Output of a DFT surrogate (not calculations).

crystal & space group & case & method & remark & result \\
\hline
GaSe(NH2) & Pmm2 & - & ML-r2SCAN+rVV10 & - & estimated band gap 2.1 eV \\
La$_{0.5}$Bi$_{0.5}$Sc$_{0.5}$In$_{0.5}$O$_{3}$/SrGeO$_{3}$ heterojunction on AgTaO$_{3}$(001) & - & - & an ML model of a dielectric-dependent hybrid + spin-orbit coupling & this method failed a lab check & hole barrier from the first layer into the second 0.8 eV \\
film of SmSF(001) (P4/nmm) on HfS$_{2}$(0001) (P-3m1) & - & - & ML-r2SCAN+rVV10 & this method failed a lab check & work of separation 0.3 J/m² \\
YTaO$_{4}$(001) (P2/c)/La$_{2}$O$_{3}$(0001) (P-3m1) heterointerface, fit 2 & - & - & ML-r2SCAN+rVV10 with HSE06 band edges & - & valence offset (film less substrate) -1.0 eV \\
GaP$_{0.5625}$As$_{0.4375}$/AlP$_{0.375}$As$_{0.625}$ heterojunction on In$_{0.0625}$Ga$_{0.9375}$As(001) & - & - & ML-HSE06 + spin-orbit coupling & this method failed a lab check & hole barrier from the first layer into the second 0.5 eV \\
a-Hf$_{0.6}$Ta$_{0.4}$O$_{2.2}$ on a GaN substrate & - & - & ML-r2SCAN with hybrid band edges & a learned potential made the glass; this method failed a lab check & electron barrier 1.6 eV \\
non-crystalline Si–N (84 at.% Si and 16 at.% N, 2.488 g/cm3) & - & - & ML-r2SCAN+rVV10 & a learned potential made the glass & Young's modulus 134 GPa \\
film of NbO(100) (Pm-3m) on InGaSb$_{2}$(100) (P-4m2) [zincblende (110)] & - & - & ML-r2SCAN+rVV10 & this method failed a lab check & work of separation 2.1 J/m² \\
V$_{2}$Ni$_{6}$Ru & C2/m & - & ML-r²SCAN & - & plasma frequency 3.0 eV \\
KTaO$_{3}$/BaTi$_{0.5}$Sn$_{0.5}$O$_{3}$ heterojunction on SrTiO$_{3}$(001) & - & - & an ML model of a dielectric-dependent hybrid + spin-orbit coupling & this method failed a lab check & hole barrier from the first layer into the second 0.0 eV \\
MgS$_{0.75}$Se$_{0.0625}$Te$_{0.1875}$/Hg$_{0.1875}$Zn$_{0.8125}$Se$_{0.625}$Te$_{0.375}$ heterojunction on InP(110) & - & - & ML-HSE06 + spin-orbit coupling & this method failed a lab check & electron barrier from the first layer into the second -0.8 eV \\
Sc2Pd2Au & Immm & - & ML-r²SCAN & - & estimated band gap 0.0 eV \\
Ga$_{0.0625}$In$_{0.9375}$P/AlSb$_{0.4375}$As$_{0.5625}$ heterojunction on In$_{0.486}$Ga$_{0.514}$As(110) & - & - & ML-HSE06 + spin-orbit coupling & this method failed a lab check & hole barrier from the first layer into the second -0.4 eV \\
BeMoN$_{2}$ (11-20) & R3m & - & ML-r²SCAN & - & ionization potential 4.1 eV \\
BaZnF4 & I41/a & - & ML-r²SCAN & - & electronic permittivity by r2SCAN 2.3 \\
Ho2Rh3Ga & R-3m & - & ML-r²SCAN & - & formation energy -1.0 eV/atom \\
SrYZn$_{15}$Pd & P3m1 & - & ML-GGA-PBEsol & - & bulk modulus 86 GPa \\
In$_{0.4375}$Ga$_{0.5625}$As$_{0.8125}$P$_{0.1875}$/GaSb$_{0.875}$As$_{0.125}$ heterojunction on InAs(001) & - & - & ML-HSE06 + spin-orbit coupling & this method failed a lab check & hole barrier from the first layer into the second -0.4 eV \\
Ba3MoO6 & R-3 & (01-12) surface, from the bulk band edges & ML-HSE & - & ionization potential 4.7 eV \\
PbTi$_{0.5}$Sn$_{0.5}$O$_{3}$/AgNbO$_{3}$ heterojunction on LSAT(001) & - & - & an ML model of a dielectric-dependent hybrid + spin-orbit coupling & this method failed a lab check & electron barrier from the first layer into the second -1.0 eV \\
K$_{3}$USn$_{2}$Se$_{6}$ & C2/m & K$_{\mathrm{i}}$ & ML-r2SCAN with HSE06 band edges & further charges may be stable & transition level above valence band (+1/0) 1.1 eV \\
K$_{2}$Na$_{2}$TeS & P4mm & - & ML-r2SCAN+rVV10 & - & hole mass 1.7 m_e \\
Ca$_{3}$VCu$_{3}$Ni$_{3}$O$_{11}$ & P-1 & - & ML-r²SCAN & - & shear modulus 66 GPa \\
amorphous As80Ti20 oxide & - & - & ML-r²SCAN & a learned potential made the glass & estimated gap with tail states 3.1 eV \\